Compound  Symmetry  Method  B0 [GPa]
hexagonal Au2Pd2Ag2ZnAl  P-6m2  ML-r2SCAN  137